ML-r2SCAN+rVV10 predicts that a 1T-TaS<sub>2</sub> contact to SnO monolayer has a rigid work of separation of 0.24 J/m2.

ML-r2SCAN+rVV10 predicts that a TaN(100) contact to SnO monolayer has a rigid work of separation of 1.64 J/m2.

ML-r2SCAN+rVV10 predicts that a Cu(111) contact to ZrSe<sub>2</sub> monolayer has a rigid work of separation of 1.04 J/m2.

ML-r2SCAN+rVV10 gives a Cd(0001) contact to BiOCl monolayer a rigid work of separation of 0.31 J/m2.

ML-r2SCAN+rVV10 gives monolayer GaTe on Hf(0001) a rigid work of separation of 1.83 J/m2.

ML-r2SCAN+rVV10 predicts that a RhTe<sub>2</sub> contact to GaSe monolayer has a rigid work of separation of 0.26 J/m2.

ML-r2SCAN+rVV10 gives a Pt<sub>3</sub>Sn(111) contact to MoS<sub>2</sub> monolayer a rigid work of separation of 0.94 J/m2.

ML-r2SCAN+rVV10 gives monolayer Bi2Te3 on Bi(0001) a rigid work of separation of 0.34 J/m2.

ML-r2SCAN+rVV10 gives monolayer ZrS3 on Sb(01-12) a rigid work of separation of 0.34 J/m2.

ML-r2SCAN+rVV10 predicts that a graphite contact to MoSSe monolayer (S side down) has a rigid work of separation of 0.33 J/m2.

ML-r2SCAN+rVV10 predicts that monolayer phosphorene on CoSi2(110) has a rigid work of separation of 1.93 J/m2.

ML-r2SCAN+rVV10 predicts that a Nb<sub>2</sub>CS<sub>2</sub> contact to antimonene monolayer has a rigid work of separation of 0.30 J/m2.

ML-r2SCAN+rVV10 gives a Zn(0001) contact to ZrS<sub>3</sub> monolayer a rigid work of separation of 0.42 J/m2.

ML-r2SCAN+rVV10 gives monolayer GeSe on NiAl(110) a rigid work of separation of 1.50 J/m2.

ML-r2SCAN+rVV10 gives a Cd(10-10) contact to PtS<sub>2</sub> monolayer a rigid work of separation of 0.51 J/m2.

ML-r2SCAN+rVV10 gives a CoSi<sub>2</sub>(111) contact to phosphorene monolayer a rigid work of separation of 1.28 J/m2.

ML-r2SCAN+rVV10 gives a TaS<sub>2</sub> contact to WSi<sub>2</sub>N<sub>4</sub> monolayer a rigid work of separation of 0.33 J/m2.

ML-r2SCAN+rVV10 gives an In(101) contact to GeS monolayer a rigid work of separation of 0.49 J/m2.

ML-r2SCAN+rVV10 gives a HfSiS contact to ZrS<sub>2</sub> monolayer a rigid work of separation of 0.27 J/m2.

ML-r2SCAN+rVV10 gives an Ag(110) contact to PdSe<sub>2</sub> monolayer a rigid work of separation of 1.00 J/m2.

ML-r2SCAN+rVV10 gives a Td-WTe<sub>2</sub> contact to Sb<sub>2</sub>Te<sub>3</sub> monolayer a rigid work of separation of 0.26 J/m2.

ML-r2SCAN+rVV10 gives a Nb<sub>2</sub>CS<sub>2</sub> contact to SnSe<sub>2</sub> monolayer a rigid work of separation of 0.26 J/m2.

ML-r2SCAN+rVV10 predicts that an Os(0001) contact to PdS<sub>2</sub> monolayer has a rigid work of separation of 2.79 J/m2.

ML-r2SCAN+rVV10 gives a Tl(0001) contact to ZrSe<sub>2</sub> monolayer a rigid work of separation of 0.62 J/m2.

ML-r2SCAN+rVV10 gives a TaS<sub>2</sub> contact to PtTe<sub>2</sub> monolayer a rigid work of separation of 0.36 J/m2.

ML-r2SCAN+rVV10 predicts that an Y(0001) contact to phosphorene monolayer has a rigid work of separation of 3.87 J/m2.

ML-r2SCAN+rVV10 gives a Ta(111) contact to MoS<sub>2</sub> monolayer a rigid work of separation of 2.30 J/m2.

ML-r2SCAN+rVV10 predicts that monolayer BiOI on Au(110) has a rigid work of separation of 0.52 J/m2.

ML-r2SCAN+rVV10 predicts that a Td-MoTe<sub>2</sub> contact to GaSe monolayer has a rigid work of separation of 0.23 J/m2.

ML-r2SCAN+rVV10 gives a Pd(111) contact to SnS<sub>2</sub> monolayer a rigid work of separation of 1.82 J/m2.

ML-r2SCAN+rVV10 gives a CoSi<sub>2</sub>(110) contact to MoTe<sub>2</sub> monolayer a rigid work of separation of 0.82 J/m2.

ML-r2SCAN+rVV10 predicts that a Mo(110) contact to MoSSe monolayer (S side down) has a rigid work of separation of 1.95 J/m2.